{"compound": "CuFeMnGe2", "space_group": "No. 51", "system": "neutral Ge monovacancy, in the germanium-rich limit", "method": "ML-r2SCAN meta-GGA", "ΔEf [eV]": 1.67}
{"compound": "Mg2SrBaF8", "space_group": "No. 82", "method": "ML-r2SCAN meta-GGA", "remark": "without LO-TO splitting", "top zone-centre optical mode [cm^-1]": 525}